Estimated by a model fitted to DFT

{"formula": "V₃Ge(111) [Pm3̄n] covered by Sn(101) [I4₁/amd]", "xc": "ML-r2SCAN+rVV10", "ideal work of separation (W_sep) [J/m2]": 3}
{"formula": "CuBSe₂(101) [I4̄2d] covered by YZn(100) [Pm3̄m]", "xc": "ML-r2SCAN+rVV10", "remark": "this method failed a lab check: work of separation", "ideal work of separation (W_sep) [J/m2]": 2.41}
{"formula": "Sr(001)/rutile-type SiO₂(110)", "xc": "ML-r2SCAN+rVV10", "remark": "this method failed a lab check: a work of adhesion's change between two substrates", "separation work [J/m2]": 1.33}
{"formula": "Pm-3m YB6(111) on Fm-3m CaF2(111)", "xc": "ML-r2SCAN+rVV10", "remark": "this method failed a lab check: work of separation", "ideal work of separation (W_sep) [J/m2]": 0.77}
{"formula": "Sc₄C₃(110) [I4̄3d] covered by Pt(111) [Fm3̄m]", "xc": "ML-r2SCAN+rVV10", "remark": "this method failed a lab check: work of separation", "ideal work of separation (W_sep) [J/m2]": 3.53}
{"formula": "I4/mmm VNi3(101) on P42/nmc HgI2(001)", "xc": "ML-r2SCAN+rVV10", "remark": "this method failed a lab check: work of separation", "ideal work of separation (W_sep) [J/m2]": 2.17}
{"formula": "BaSnO₃(100) [Pm3̄m] covered by PbBrF(001) [P4/nmm]", "xc": "ML-r2SCAN+rVV10", "ideal work of separation (W_sep) [J/m2]": 0.47}
{"formula": "P42/mnm Ti2N(210) on Pnma Li3PO4(101)", "xc": "ML-r2SCAN+rVV10", "remark": "this method failed a lab check: work of separation", "ideal work of separation (W_sep) [J/m2]": 1.25}
{"formula": "MgWO₄(010) [P2/c] covered by ScNi₂(100) [Fd3̄m]", "xc": "ML-r2SCAN+rVV10", "remark": "this method failed a lab check: work of separation", "ideal work of separation (W_sep) [J/m2]": 1.75}
{"formula": "ThRh₃(111) [Pm3̄m] covered by Mg(0001) [P6₃/mmc]", "xc": "ML-r2SCAN+rVV10", "ideal work of separation (W_sep) [J/m2]": 2.65}
{"formula": "Pnma Nb2C(100) on Fm-3m SrO(100)", "xc": "ML-r2SCAN+rVV10", "remark": "this method failed a lab check: work of separation", "ideal work of separation (W_sep) [J/m2]": 1.28}
{"formula": "I41/amd Sn(100) on P63/mmc Pt2B(0001)", "xc": "ML-r2SCAN+rVV10", "ideal work of separation (W_sep) [J/m2]": 2.71}
{"formula": "ZnF₂(101) [P4₂/mnm] covered by LaSb(100) [Fm3̄m]", "xc": "ML-r2SCAN+rVV10", "remark": "this method failed a lab check: work of separation", "ideal work of separation (W_sep) [J/m2]": 1.17}
{"formula": "Mo(110)/IrO₂(100)", "xc": "ML-r2SCAN+rVV10", "remark": "this method has passed no lab check, and failed one on pairs that react", "separation work [J/m2]": 4.62}
{"formula": "TiAl(110) [P4/mmm] covered by Ta₂B(001) [I4/mcm]", "xc": "ML-r2SCAN+rVV10", "ideal work of separation (W_sep) [J/m2]": 4.46}
{"formula": "HfRu(110) [Pm3̄m] covered by AuSn₄(110) [Ccce]", "xc": "ML-r2SCAN+rVV10", "ideal work of separation (W_sep) [J/m2]": 2.59}
{"formula": "ThO₂(111) [Fm3̄m] covered by YB₄(100) [P4/mbm]", "xc": "ML-r2SCAN+rVV10", "remark": "this method failed a lab check: work of separation", "ideal work of separation (W_sep) [J/m2]": 1.35}
{"formula": "Pm-3m ZrRu(110) on P63/mmc Hf(10-10)", "xc": "ML-r2SCAN+rVV10", "ideal work of separation (W_sep) [J/m2]": 3.86}
{"formula": "Nb₃Sn(111) [Pm3̄n] covered by WN(0001) [P6̄m2]", "xc": "ML-r2SCAN+rVV10", "ideal work of separation (W_sep) [J/m2]": 5.26}
{"formula": "P63/mmc Os(0001) on R-3m Ti5Al2C3(0001)", "xc": "ML-r2SCAN+rVV10", "ideal work of separation (W_sep) [J/m2]": 5.7}
{"formula": "CuCrO₂(11̄02) [R3̄m] covered by MgO(100) [Fm3̄m]", "xc": "ML-r2SCAN+rVV10", "ideal work of separation (W_sep) [J/m2]": 1.71}
{"formula": "Ni₃Sn₄(001) [C2/m] covered by Ir₃Ge₇(100) [Im3̄m]", "xc": "ML-r2SCAN+rVV10", "ideal work of separation (W_sep) [J/m2]": 2.11}
{"formula": "MgCN₂(011̄2) [R3̄m] covered by RbHoSe₂(101̄1) [R3̄m]", "xc": "ML-r2SCAN+rVV10", "ideal work of separation (W_sep) [J/m2]": 0.3}
{"formula": "In(101) [I4/mmm] covered by YCu₅(0001) [P6/mmm]", "xc": "ML-r2SCAN+rVV10", "ideal work of separation (W_sep) [J/m2]": 2.19}